Estimates for ideal, clean interfaces

{"formula": "monoclinic ScTaO4(110)/tetragonal LiOH(001) interface", "xc": "estimated r2SCAN+rVV10", "W_sep [J m-2]": 0.55}
{"formula": "orthorhombic NiSb2(010)/orthorhombic AlGaN2(010) [wurtzite (10-10)] interface", "xc": "estimated r2SCAN+rVV10", "remark": "this method failed a lab check: work of separation", "W_sep [J m-2]": 1.29}
{"formula": "Mg(0001) on Y-ended YB2(0001) (aluminium diboride structure)", "xc": "estimated r2SCAN+rVV10", "remark": "this method has passed no lab check, and failed one on pairs that react", "W_sep [J m-2]": 1.63}
{"formula": "trigonal IrGe4(10-10)/orthorhombic FeB(110) interface", "xc": "estimated r2SCAN+rVV10", "W_sep [J m-2]": 2.4}
{"formula": "rhombohedral MgPSe3(0001)/hexagonal InN(11-20) interface", "xc": "estimated r2SCAN+rVV10", "W_sep [J m-2]": 0.38}
{"formula": "Cu(111) on CaO(110) (rock salt structure)", "xc": "estimated r2SCAN+rVV10", "remark": "this method failed a lab check: a work of adhesion's change between two substrates", "W_sep [J m-2]": 1.42}
{"formula": "P21/m ZrTe3(10-1) on I4/mcm Pt3Ge(112)", "xc": "estimated r2SCAN+rVV10", "W_sep [J m-2]": 1.77}
{"formula": "cubic Mo3Ga(110)/cubic Pd(100) interface", "xc": "estimated r2SCAN+rVV10", "W_sep [J m-2]": 4.78}
{"formula": "R3c Ag3AsS3(11-20) on I4/mmm Ca4As2O(101)", "xc": "estimated r2SCAN+rVV10", "W_sep [J m-2]": 1.26}
{"formula": "tetragonal ZnAl2Te4(100)/rhombohedral CuGaO2(01-12) interface", "xc": "estimated r2SCAN+rVV10", "W_sep [J m-2]": 0.3}
{"formula": "cubic ZrOS(110)/tetragonal AlInAs2(112) [zincblende (110)] interface", "xc": "estimated r2SCAN+rVV10", "W_sep [J m-2]": 1.42}
{"formula": "Im-3m Nb(110) on P4/nmm LiOH(001)", "xc": "estimated r2SCAN+rVV10", "remark": "this method failed a lab check: work of separation", "W_sep [J m-2]": 0.54}
{"formula": "cubic Rb2PbCl6(111)/cubic GeTe(111) interface", "xc": "estimated r2SCAN+rVV10", "W_sep [J m-2]": 0.92}
{"formula": "cubic Ag(111)/rhombohedral Zr3O(0001) interface", "xc": "estimated r2SCAN+rVV10", "W_sep [J m-2]": 2.93}
{"formula": "P6/mmm BaAg5(11-21) on C2/c Ta2O5(100)", "xc": "estimated r2SCAN+rVV10", "remark": "this method failed a lab check: work of separation", "W_sep [J m-2]": 0.98}
{"formula": "cubic Pt(111)/rhombohedral GeTe(11-20) interface", "xc": "estimated r2SCAN+rVV10", "remark": "this method failed a lab check: work of separation", "W_sep [J m-2]": 2.45}
{"formula": "orthorhombic CaAg(111)/monoclinic Ga2O3(100) interface", "xc": "estimated r2SCAN+rVV10", "remark": "this method failed a lab check: work of separation", "W_sep [J m-2]": 1.09}
{"formula": "I41/a CaWO4(101) on P42/nmc ZrO2(001)", "xc": "estimated r2SCAN+rVV10", "W_sep [J m-2]": 1.19}
{"formula": "trigonal ZrTe2(0001)/orthorhombic YGe(111) interface", "xc": "estimated r2SCAN+rVV10", "W_sep [J m-2]": 0.79}
{"formula": "cubic Ni(110)/orthorhombic PrScO3(100) interface", "xc": "estimated r2SCAN+rVV10", "remark": "this method failed a lab check: work of separation", "W_sep [J m-2]": 1.92}
{"formula": "cubic TaN(100)/cubic Fe3Si(110) interface", "xc": "estimated r2SCAN+rVV10", "W_sep [J m-2]": 2.86}
{"formula": "trigonal Ge2Sb2Te5(0001)/trigonal Ge2As2Te5(0001) interface", "xc": "estimated r2SCAN+rVV10", "W_sep [J m-2]": 0.34}
{"formula": "Fm-3m NbN(100) on P63/mmc PtSn(10-10)", "xc": "estimated r2SCAN+rVV10", "W_sep [J m-2]": 1.3}
{"formula": "monoclinic Nb6C5(021)/cubic Cu(100) interface", "xc": "estimated r2SCAN+rVV10", "W_sep [J m-2]": 2.85}
{"formula": "hexagonal ZrNi3(0001)/TiO2(101) [P42/mnm] interface", "xc": "estimated r2SCAN+rVV10", "remark": "this method failed a lab check: work of separation", "W_sep [J m-2]": 2.27}
{"formula": "P6/mmm ZrB2(10-11) on P63/mmc Re(10-10)", "xc": "estimated r2SCAN+rVV10", "W_sep [J m-2]": 5.21}
{"formula": "I4/mcm Hf2Ge(112) on Pm-3m TiRu(100)", "xc": "estimated r2SCAN+rVV10", "W_sep [J m-2]": 4.66}
{"formula": "Y(0001) on LaAlO3(10−14)", "xc": "estimated r2SCAN+rVV10", "remark": "this method failed a lab check: a work of adhesion's change between two substrates", "W_sep [J m-2]": 2.05}
{"formula": "cubic ZnS(100)/tetragonal LaCuOS(001) interface", "xc": "estimated r2SCAN+rVV10", "W_sep [J m-2]": 1.49}
{"formula": "Pt(001) on Hf-terminated SrHfO3(101)", "xc": "estimated r2SCAN+rVV10", "remark": "this method failed a lab check: a work of adhesion's change between two substrates", "W_sep [J m-2]": 1.75}
{"formula": "orthorhombic PdGe(101)/hexagonal CdSe(10-10) interface", "xc": "estimated r2SCAN+rVV10", "remark": "this method failed a lab check: work of separation", "W_sep [J m-2]": 1.14}
{"formula": "orthorhombic BaAg2(112)/cubic Th(111) interface", "xc": "estimated r2SCAN+rVV10", "W_sep [J m-2]": 1.64}